Estimated by a model fitted to DFT

estimated r2SCAN+rVV10 gives CaAg(001) (Cmcm)/ZrRu(100) (Pm-3m) a work of separation of 2.9 J/m².